# Surrogate-model predictions for known or invented materials (not calculations)

CoAl(110)/fluorite-type ThO2(110) by ML-r²SCAN+rVV10 with HSE06 band edges => n-type Schottky barrier 3.12 eV
Al(001) on ZrO2(001) (baddeleyite structure) by ML-r²SCAN+rVV10 with HSE06 band edges => n-type Schottky barrier 0.86 eV
Au(111)/andalusite-type Al2SiO5(101) by ML-r²SCAN+rVV10 with HSE06 band edges => n-type Schottky barrier 3.43 eV
Ir(001) on ZnF2(100) (rutile structure) by ML-r²SCAN+rVV10 with HSE06 band edges => n-type Schottky barrier 2.39 eV